{"compound": "NH4B6PO10(OH)4·H2O", "space_group": "P-1, No. 2", "method": "ML-r2SCAN+rVV10", "effective mass of a hole (m*h) [m_e]": 18}
{"compound": "Cu(HTeO3)2·2H2O", "space_group": "P2_1/c, No. 14", "method": "ML-r2SCAN+rVV10", "effective mass of a hole (m*h) [m_e]": 14}
{"compound": "Ta2Si2O8(MoO4)", "space_group": "P-1, No. 2", "method": "ML-r²SCAN", "effective mass of a hole (m*h) [m_e]": 5}
{"compound": "Si4H10CuIN2", "space_group": "P1", "method": "ML-r2SCAN+rVV10", "effective mass of a hole (m*h) [m_e]": 4}